Estimates, from a fitted model

# ML-estimated volume per atom [Å³]; ML-estimated linear thermal expansion coefficient [10⁻⁶/K]; ML-estimated room-temperature thermal conductivity [W m⁻¹ K⁻¹]; ML-estimated Debye temperature [kelvin]; ML-estimated bulk modulus B [GPa]
ZnLi2H2IN3 | 14.8 23.3 2.15 253 24.2
RbBe2NaO3F2 | 12.9 21.6 2.14 402 45.8
FeSeO2.4S0.6F | 14.9 13.5 1.58 304 41.8
PS8N6Cl5 | 22 31.0 1.90 178 9.8
C2Cl4CoH10N2 | 11.6 27.2 1.49 286 15.9
Sr1.8Ba0.2CeIrO6 | 14.2 8.2 2.11 342 144
RuTl2 | 21 17.7 10.9 175 73
CuAs7YbS7Br | 25 13.9 1.10 209 26.4